Surrogate-model predictions

| crystal | method | remark | interface separation energy [J/m^2] |
|---|---|---|---|
| film of cubic GeTe(100) on rhombohedral Cs2O(10-14) | ML-estimated r²SCAN+rVV10 | - | 0.4 |
| film of tetragonal TiGa3(101) on tetragonal HfSiO4(110) | ML-estimated r²SCAN+rVV10 | this method failed a lab check: work of separation | 1 |
| film of hexagonal Sr(0001) on orthorhombic IrGe(011) | ML-estimated r²SCAN+rVV10 | - | 2.5 |
| film of tetragonal Hf2Si(101) on hexagonal TiSe(10-10) | ML-estimated r²SCAN+rVV10 | - | 1.8 |
| film of cubic BN(100) on tetragonal CdGeAs2(100) | ML-estimated r²SCAN+rVV10 | - | 1.1 |
| film of cubic TmAu(100) on tetragonal Zr3GeO8(001) | ML-estimated r²SCAN+rVV10 | this method failed a lab check: work of separation | 3.3 |
| Pnma Co2Si(101) on Immm CsO(010) | ML-estimated r²SCAN+rVV10 | this method failed a lab check: work of separation | 1 |
| film of orthorhombic ZrSi(001) on orthorhombic Nb3B4(001) | ML-estimated r²SCAN+rVV10 | - | 3.4 |
| film of tetragonal YSi2(001) on rhombohedral CdCl2(0001) | ML-estimated r²SCAN+rVV10 | this method failed a lab check: work of separation | 0.3 |
| film of cubic Ta(110) on rhombohedral PtCoO2(0001) | ML-estimated r²SCAN+rVV10 | - | 7.2 |
| film of cubic ThTe(111) on trigonal Mg3Sb2(0001) | ML-estimated r²SCAN+rVV10 | this method failed a lab check: work of separation | 1.5 |
| P63/mmc NiSb(10-10) on P-421c Pd4S(100) | ML-estimated r²SCAN+rVV10 | - | 2.8 |
| film of cubic Mg2Sn(110) on orthorhombic RuAl2(111) | ML-estimated r²SCAN+rVV10 | - | 1.7 |
| film of cubic LaZn(110) on hexagonal Nb3S4(10-10) | ML-estimated r²SCAN+rVV10 | - | 1.8 |
| film of cubic TiC(100) on tetragonal MnO2(100) | ML-estimated r²SCAN+rVV10 | this method failed a lab check: work of separation | 2 |
| film of TiSi2(001) (Fddd) on rhombohedral TeO3(0001) | ML-estimated r²SCAN+rVV10 | this method failed a lab check: work of separation | 5.6 |
| film of cubic CoSi2(110) on tetragonal ZrSiO4(100) | ML-estimated r²SCAN+rVV10 | this method failed a lab check: work of separation | 1 |
| film of monoclinic In2Ge2O7(110) on rhombohedral Ba2NF(01-12) | ML-estimated r²SCAN+rVV10 | - | 1 |
| film of rhombohedral PtCoO2(0001) on monoclinic TaON(100) | ML-estimated r²SCAN+rVV10 | this method failed a lab check: work of separation | 2.8 |
| film of hexagonal Hf(10-10) on tetragonal AuI(001) | ML-estimated r²SCAN+rVV10 | this method failed a lab check: work of separation | 1.6 |
| film of tetragonal PdHg(101) on rhombohedral B(10-11) | ML-estimated r²SCAN+rVV10 | this method failed a lab check: work of separation | 2.5 |
| film of rhombohedral SbI3(01-12) on trigonal CaZn2P2(10-11) | ML-estimated r²SCAN+rVV10 | - | 0.3 |
| film of tetragonal AgGaSe2(110) on tetragonal BaTiO3(110) | ML-estimated r²SCAN+rVV10 | - | 1 |
| film of hexagonal MoN(11-20) on tetragonal NbIr(101) | ML-estimated r²SCAN+rVV10 | - | 4.1 |